rhombohedral Sn3Ag7CuZn21Al4 [R3, rhombohedral] / ML-r2SCAN / daylight through a 10 nm film 12 %
orthorhombic Ni4CoSc [Cmmm, orthorhombic] / ML-r2SCAN / daylight through a 10 nm film 20 %
hexagonal TaHf2 [P6/mmm, hexagonal] / ML-r2SCAN / daylight through a 10 nm film 22 %
tetragonal Pd3InTiMgO3 [I4/mmm, tetragonal] / ML-r2SCAN / daylight through a 10 nm film 41 %
orthorhombic Er4C2F [Imma, orthorhombic] / ML-r2SCAN / daylight through a 10 nm film 48 %
orthorhombic Ba8Ca8GaBAu4 [Immm, orthorhombic] / ML-r2SCAN / daylight through a 10 nm film 50 %
Pt8Cu2P [P4/mmm] / ML-r2SCAN / daylight through a 10 nm film 19 %
FeCo4Ga3 [R-3m] / ML-r2SCAN / daylight through a 10 nm film 21 %
orthorhombic BiPd2Ba [Pmmn, orthorhombic] / ML-r2SCAN / daylight through a 10 nm film 40 %
Y2MnIr4In3 [P-4m2] / ML-r2SCAN / daylight through a 10 nm film 23 %
rhombohedral Sn4CuAu2 [R-3m, rhombohedral] / ML-r2SCAN / daylight through a 10 nm film 15 %
tetragonal CoNiF [P4/nmm, tetragonal] / ML-r2SCAN / daylight through a 10 nm film 31 %
Sr6Tm3InAu7 [Fd-3m] / ML-r2SCAN / daylight through a 10 nm film 39 %
hexagonal ZnAg2Ba [P6_3/mmc, hexagonal] / ML-r2SCAN / daylight through a 10 nm film 48 %
orthorhombic Bi2IrY5 [Pnma, orthorhombic] / ML-r2SCAN / daylight through a 10 nm film 38 %
tetragonal Rh3Ni3Mn2TaHf2Li [I-4, tetragonal] / ML-r2SCAN / daylight through a 10 nm film 22 %